Surrogate-model predictions

hexagonal La2O3 (P-3m1), Ga on La's site next to I on O's site
functional: ML-HSE06
complex binding energy for total charge +1: 1.37 eV

silicon, interstitial copper beside a P_Si substitution
functional: estimated HSE06
binding energy (positive if they attract) (P_Si(+1) + Cu_i(+1) → P_Si–Cu_i(+2)): -0.46 eV

HfZrO4 (Pc), one Al atom in place of a host Zr atom as a nearest neighbour of a vacant O site, an ordered alloy
functional: ML-HSE06
charge-conserving binding energy for Al_Zr(-1) + v_O(0) → Al_Zr–v_O(-1): 0.18 eV

bixbyite In2O3, N on the O sublattice immediately neighbouring Ba on the In sublattice
functional: ML-HSE06
binding energy for Ba_In(-1) + N_O(+3) → Ba_In–N_O(+2): 1.87 eV

CuAu-type InGaAs2, Li on Ga's site next to Zr on Ga's site, an ordered alloy
functional: ML-HSE06
equilibrium binding energy at the valence band's top: 0.38 eV

zircon-type HfSiO4, Ag on Hf's site next to Ag on Si's site
functional: surrogate HSE06
complex binding energy with E_F at the conduction band's bottom: -1.96 eV

theta-Al2O3, B_Al-F_i pair
functional: ML-predicted HSE06
fixed-charge binding energy for B_Al(+1) + F_i(0) → B_Al–F_i(+1): 1.06 eV

C (Fd-3m), interstitial Co next to interstitial Ni
functional: ML-predicted HSE06
pair binding energy at total charge -1: 1.85 eV